compound	symmetry	system	theory	remark	result
AuRuY	Imma	-	ML-DFT (r2SCAN)	-	estimated E_gap 0.00 eV
AlCuHg₂S₄	I-42m	-	ML-DFT (r2SCAN)	-	isotopically pure average lattice thermal conductivity at room temperature (r2SCAN, BTE) 0.98 W/m·K
SrₓCa₁₋ₓTiO₃ (x = 0.5)/SrSnₓTi₁₋ₓO₃ (x = 0.25), (001) orientation, at the in-plane lattice constant of CaHf₀.₅Sn₀.₅O₃	-	-	an ML model of a dielectric-dependent hybrid+SOC	this method failed a lab check	conduction band offset (SrSn₀.₂₅Ti₀.₇₅O₃ relative to Sr₀.₅Ca₀.₅TiO₃) -0.03 eV
CoCrGaMn	F-43m	-	ML-r²SCAN, quasi-harmonic to first order	-	average linear CTE at room temperature (r2SCAN) 13.8 ppm/K
CuAlSnSe4	I-4	Cl on Se's site	ML-hybrid DFT (HSE06)	further charges may be stable	ε(−/0) − Ev 1.24 eV
a-La-Sc-Zr-O (cation ratio La:Sc:Zr = 86:10:4)	-	-	ML-DFT (r2SCAN)	a learned potential made the glass	zero-frequency dielectric constant 26.2
La₂Hf₂O₇ (110) [Fd-3m]/CuBS₂ (101) [I-42d] junction	-	-	ML-r²SCAN+rVV10 with HSE06 band edges	-	valence band offset (La₂Hf₂O₇ relative to CuBS₂) -2.11 eV
I-42d SiO2(001) on R-3m BaNiF6(10-10)	-	-	ML-r²SCAN+rVV10 with HSE06 band edges	-	valence band offset (SiO₂ relative to BaNiF₆) 1.19 eV
amorphous Bi60Ta37Zr3 oxide	-	-	ML-DFT (r2SCAN)	a learned potential made the glass	zero-frequency dielectric constant 26.5
Mg₂OSe	I-42d	neutral missing O atom, O-rich limit	ML-DFT (r2SCAN)	-	E_form 6.23 eV
amorphous Si65Y26Al9 oxynitride with 10% N	-	-	an ML model of a learned potential	-	specific mass 3.17 g/cm³
ZnGeSbAs	Cc	(010) surface	ML-RPBE	-	H adsorption energy (RPBE) 0.13 eV
BaO₁₀Sc₂Si₃	P2₁/m	Au replacing Sc	ML-DD-RSH-CAM	further charges may be stable	ε(−/0) − Ev 3.96 eV
amorphous hafnium lutetium zirconium oxide (Hf₀.₄₁Lu₀.₃Zr₀.₂₉O₁.₈₅)	-	-	ML-r²SCAN+rVV10	a learned potential made the glass	per-atom formation energy -3.74 eV atom⁻¹
RhSbS3	Pnma	Sn on Sb's site, in the growth that favours it most	ML-r²SCAN with HSE06 band edges	further charges may be stable	formation energy ΔEf with the Fermi level at the center of the bandgap 0.27 eV
a-(Si₀.₅₉Zr₀.₃Hf₀.₁₁)O₂	-	-	ML-DFT (r2SCAN)	a learned potential made the glass	zero-frequency dielectric constant 8.4
Ba₂FeO₈W	I-4	-	ML-DFT (r2SCAN)	-	electron effective mass 8.8 m₀
Cu₆SbZn	Pmm2	-	ML-DFT (r2SCAN)	-	modulus of rigidity (G) 42.9 GPa
amorphous tantalum silicon lead oxide (Ta₀.₅₂Si₀.₂₅Pb₀.₂₃O₂.₀₃)	-	-	ML-r²SCAN+rVV10	a learned potential made the glass	E-modulus 61 GPa
TiAl/Ge (111) interface	-	-	ML-r²SCAN with HSE06 band edges	this method failed a lab check	n-type Schottky barrier height 0.49 eV
IIn₂O₄Sc	P4/mmm	-	ML-r²SCAN+rVV10	-	bulk modulus 103 GPa
Cl₆InKTl₂	R-3	-	ML-r²SCAN+rVV10	-	electron effective mass 1.11 m₀
LuSi on β-Ga2O3(100)	-	-	ML-DFT (r2SCAN)	-	interface energy E_int -4.46 J m⁻²
PrPt₂ (111) [Fd-3m]/RbTmS₂ (0001) [R-3m] Schottky contact	-	-	ML-r²SCAN+rVV10 with HSE06 band edges	this method failed a lab check; 4f levels left out	n-type Schottky barrier height 2.65 eV
Rh6IrPd	C2/m	-	ML-DFT (r2SCAN)	-	modulus of rigidity (G) 149 GPa
B₁₄Co₇Nb₂Sc₃	P1	-	ML-DFT (r2SCAN)	-	free-carrier plasma frequency 1.71 eV
Fm-3m CoSi2(110) on P4/nmm LaSF(001)	-	-	ML-r²SCAN+rVV10	this method failed a lab check	work per unit area to separate the interface into two free surfaces 1.00 J m⁻²
Mg₂N₃Sb	Cmc2₁	-	ML-r²SCANh	-	ΔEf -0.52 eV atom⁻¹
AgCaCuGeSe₄	I-4	-	ML-DFT (r2SCAN)	-	total (electronic + ionic) dielectric constant 12.8
amorphous La51Cu49 oxide	-	-	ML-DFT (r2SCAN)	a learned potential made the glass	estimated bandgap with tail states 3.02 eV
Nb6In2Pb3O15	C2	-	ML-r²SCAN and r²SCAN+rVV10	-	electronic dielectric constant 7.13
B₈Mn₃Os₄Rh	P2₁/c	-	ML-DFT (r2SCAN)	-	ΔEf -0.28 eV atom⁻¹